ML estimates for materials that may not exist:

Within ML-r2SCAN with HSE06 band edges, H-terminated diamond(001) contacted by TaRh$_3$ (remark: this method failed a lab check) is found to have an electron barrier of 4.65 eV.

Within ML-DFT-r2SCAN, the (111) face of Hf$_3$P (P4$_2$/n) is found to have a work function of 3.58 eV.

Zr$_2$WNb (Fm$\bar{3}$m) was studied in ML-DFT-PBEsol, where its bulk modulus equals 153 GPa.

monolayer MoSSe (S side down) in contact with ZrSiSe was studied in ML-r2SCAN+rVV10, where its unrelaxed work of separation equals 0.30 J/m².

Within ML-DFT-r2SCAN, PtTi$_3$Te$_6$ (R$\bar{3}$) is found to have a plasma frequency of 2.17 eV.

Tl vacancy (Vac$_{\mathrm{Tl}}$) diffusion in Tl$_2$InTaS$_5$ (Pnma) (ion charge: 1, path: the easiest) was studied in ML-HSE06 on a learned potential's paths, where its migration barrier equals 0.65 eV.

A Sc self-interstitial (Sc$_{\mathrm{i}}$) in Ba$_3$ScP$_3$ (Pnma) (under the most favorable growth conditions for the defect) was studied in ML-r2SCAN+rVV10 with HSE06 band edges (remark: further charges may be stable), where its formation energy with Fermi level in mid gap equals 1.03 eV.

The (010) face of ThGe (Pnma) was studied in ML-DFT-r2SCAN, where its surface energy equals 1.11 J/m2.